According to ML-r2SCAN + SOC, CaLaAsTe (P6422) has a SOC-corrected r2SCAN band gap of 0.88 eV. At the ML-r2SCAN + SOC level, CsTl2FeF5 (Immm, No. 71) shows a SOC-corrected r2SCAN band gap of 1.28 eV. At the ML-r2SCAN + SOC level, RbKVSe2S (C2/m, No. 12) shows a SOC-corrected r2SCAN band gap of 0.86 eV. According to ML-r2SCAN + SOC, Gd2FeF11 (Ibam, No. 72) has a SOC-corrected r2SCAN band gap of 1.06 eV. At the ML-r2SCAN + SOC level, LiSc2NpO8 (C2/m, No. 12) shows a SOC-corrected r2SCAN band gap of 0.68 eV. At the ML-r2SCAN + SOC level, Ac4N2S3 (Pnma) shows a SOC-corrected r2SCAN band gap of 1.53 eV. According to ML-r2SCAN + SOC, RbZnBrCl2 (P21/m) has a SOC-corrected r2SCAN band gap of 4.65 eV. At the ML-r2SCAN + SOC level, Si2BP (Pna2_1, No. 33) shows a SOC-corrected r2SCAN band gap of 0.55 eV. At the ML-r2SCAN + SOC level, RbSb2F7 (Pmc21) shows a SOC-corrected r2SCAN band gap of 4.86 eV. At the ML-r2SCAN + SOC level, KAgCa2Br6 (P1, No. 1) shows a SOC-corrected r2SCAN band gap of 3.85 eV. According to ML-r2SCAN + SOC, Li2TiF6 (P-31c, No. 163) has a SOC-corrected r2SCAN band gap of 5.35 eV. According to ML-r2SCAN + SOC, RhSeCl (P3m1, No. 156) has a SOC-corrected r2SCAN band gap of 1.32 eV. At the ML-r2SCAN + SOC level, NaLiGeBr4 (Imma) shows a SOC-corrected r2SCAN band gap of 3.03 eV. At the ML-r2SCAN + SOC level, Ba12YAl4Ag3Te20 (C2) shows a SOC-corrected r2SCAN band gap of 1.49 eV. According to ML-r2SCAN + SOC, TlYGeS4 (P2_1/m, No. 11) has a SOC-corrected r2SCAN band gap of 2.25 eV. At the ML-r2SCAN + SOC level, AgCuInMnTe4 (I-4, No. 82) shows a SOC-corrected r2SCAN band gap of 0.20 eV. At the ML-r2SCAN + SOC level, AcPtI (P-3m1, No. 164) shows a SOC-corrected r2SCAN band gap of 0.84 eV. At the ML-r2SCAN + SOC level, BaAsSe3 (P2_1/c, No. 14) shows a SOC-corrected r2SCAN band gap of 1.83 eV. According to ML-r2SCAN + SOC, NaMnB5O9 (P2_1/c, No. 14) has a SOC-corrected r2SCAN band gap of 3.93 eV. At the ML-r2SCAN + SOC level, Sn9H20Br5Pd (I-4, No. 82) shows a SOC-corrected r2SCAN band gap of 0.96 eV. At the ML-r2SCAN + SOC level, Ga31O45(BO3) (P1) shows a SOC-corrected r2SCAN band gap of 3.04 eV. At the ML-r2SCAN + SOC level, K2NaCa2TiSi7O19(OH) (P-1, No. 2) shows a SOC-corrected r2SCAN band gap of 3.92 eV. According to ML-r2SCAN + SOC, Ca3Al2Ge3O12 (Ia-3d, No. 230) has a SOC-corrected r2SCAN band gap of 4.60 eV. At the ML-r2SCAN + SOC level, CuZn2SbSe4 (I-42m, No. 121) shows a SOC-corrected r2SCAN band gap of 0.50 eV.